Estimated by a model fitted to DFT

interface between Y(0001) and NbC(110) by ML-r2SCAN+rVV10 (remark: this method has passed no lab check, and failed one on pairs that react) → work of separation 4.31 J/m²
tetragonal MoSi₂(110) on top of tetragonal WSi₂(001) by ML-r2SCAN+rVV10 → work of separation 3.19 J/m²
tetragonal KGa₃(112) on top of antiperovskite Na₃OCl(100) by ML-r2SCAN+rVV10 → work of separation 0.87 J/m²
Fm-3m Cs2GeF6(110) on Fm-3m K2Se(110) by ML-r2SCAN+rVV10 → work of separation 0.24 J/m²
cubic LaPb₃(111) on top of trigonal TiTe₂(0001) by ML-r2SCAN+rVV10 → work of separation 0.63 J/m²
hexagonal Ti₅Si₃(10-10) on top of ferroelectric orthorhombic HfO₂(100) by ML-r2SCAN+rVV10 (remark: this method failed a lab check: work of separation) → work of separation 2.48 J/m²
tetragonal Zr₅Te₄(110) on top of bcc Mo(111) by ML-r2SCAN+rVV10 → work of separation 2.05 J/m²
interface between Li(110) and TiSi(210) by ML-r2SCAN+rVV10 (remark: this method has passed no lab check, and failed one on pairs that react) → work of separation 1.82 J/m²
hexagonal TiSe(10-10) on top of rhombohedral SrZrN₂(10-14) by ML-r2SCAN+rVV10 (remark: this method failed a lab check: work of separation) → work of separation 1.61 J/m²
L12 NbRh₃(110) on top of orthorhombic CsPbBr₃(010) by ML-r2SCAN+rVV10 (remark: this method failed a lab check: work of separation) → work of separation 1.55 J/m²
rhombohedral PtTe(0001) on top of tetragonal Nb₂₁S₈(110) by ML-r2SCAN+rVV10 → work of separation 2.35 J/m²
cubic InAs(110) on top of cubic SnF₃(100) by ML-r2SCAN+rVV10 → work of separation 0.48 J/m²
Im-3m Mo(110) on P-4m2 Si3Ge(210) [diamond structure (310)] by ML-r2SCAN+rVV10 (remark: this method failed a lab check: work of separation) → work of separation 3.59 J/m²
cubic Ag₂O(100) on top of CaFe2O4-type SrY₂O₄(001) by ML-r2SCAN+rVV10 → work of separation 1.42 J/m²
Fm-3m TaN(100) on Im-3m Na(110) by ML-r2SCAN+rVV10 → work of separation 0.65 J/m²
trigonal MgCl₂(0001) on top of orthorhombic CaSO₄(001) by ML-r2SCAN+rVV10 → work of separation 0.22 J/m²
tetragonal CuAl₂(101) on top of cubic Ag₂O(100) by ML-r2SCAN+rVV10 (remark: this method failed a lab check: work of separation) → work of separation 3.33 J/m²
orthorhombic CuTe(001) on top of cubic BaSnO₃(110) by ML-r2SCAN+rVV10 (remark: this method failed a lab check: work of separation) → work of separation 0.38 J/m²
P63/mmc TaS2(0001) on Pnma SnS(100) by ML-r2SCAN+rVV10 (remark: this method failed a lab check: work of separation) → work of separation 0.57 J/m²
trigonal Ag₂F(10-10) on top of cubic FeRh(110) by ML-r2SCAN+rVV10 → work of separation 2.42 J/m²
cubic Co₂MnGa(100) on top of cubic Lu₂O₃(110) by ML-r2SCAN+rVV10 (remark: this method failed a lab check: work of separation) → work of separation 1.71 J/m²
interface between Ni(001) and C-terminated WC(0001) by ML-r2SCAN+rVV10 (remark: this method has passed no lab check, and failed one on pairs that react) → work of separation 6.43 J/m²
hexagonal ZrNi₃(10-10) on top of scheelite CaWO₄(101) by ML-r2SCAN+rVV10 (remark: this method failed a lab check: work of separation) → work of separation 1.18 J/m²
α-Pt₂Si(101) on top of trigonal Zr₅Te₆(10-10) by ML-r2SCAN+rVV10 → work of separation 1.88 J/m²
cubic V₃Sb(110) on top of zinc-blende BeTe(110) by ML-r2SCAN+rVV10 (remark: this method failed a lab check: work of separation) → work of separation 2.91 J/m²
monoclinic TaTe₂(20-1) on top of orthorhombic Ni₂Ge(100) by ML-r2SCAN+rVV10 → work of separation 1.09 J/m²
tetragonal La₂O₂Te(101) on top of hexagonal CaAgP(10-10) by ML-r2SCAN+rVV10 → work of separation 1.37 J/m²
P6/mmm BaAg5(10-10) on I-42d MgGeAs2(001) by ML-r2SCAN+rVV10 (remark: this method failed a lab check: work of separation) → work of separation 1.62 J/m²
Fm-3m Mg2Sn(111) on F-43m ZnSe(111)B by ML-r2SCAN+rVV10 → work of separation 1.25 J/m²
hexagonal YCu₅(0001) on top of bcc V(100) by ML-r2SCAN+rVV10 → work of separation 3.5 J/m²
hexagonal NbN(10-10) on top of α2-Ti₃Al(10-10) by ML-r2SCAN+rVV10 → work of separation 4.07 J/m²
WC-type MoP(0001) on top of L12 ScRh₃(111) by ML-r2SCAN+rVV10 → work of separation 4.78 J/m²